Machine-learning estimates, not calculations

Crystal	Theory	Remark	Work of separation (WoS) [J/m²]
Pbcn Mo2C(010)/R-3c Al2O3(01-12)	ML-predicted r²SCAN+rVV10	this method failed a lab check: work of separation	2.64
Pm-3m RuAl(100)/Cmce KO(010)	ML-predicted r²SCAN+rVV10	this method failed a lab check: work of separation	1.43
Pm-3m ThTe(110)/Fd-3m LaRh2(110)	ML-predicted r²SCAN+rVV10	-	3.15
P4/mmm CuAu(110)/Pm-3m PaIr3(100)	ML-predicted r²SCAN+rVV10	-	3.41
I4/mcm Hf2Ge(112) on Fm-3m Ir(110)	ML-predicted r²SCAN+rVV10	-	5.24
P63/mmc Hf(10-10) on P63/mmc Co(10-10)	ML-predicted r²SCAN+rVV10	-	4.45
Pm-3m YAg(110)/F-43m CdS(110)	ML-predicted r²SCAN+rVV10	this method failed a lab check: work of separation	1.89
I-42d CuInSe2(101)/P42/m La2Pd2O5(100)	ML-predicted r²SCAN+rVV10	-	1.1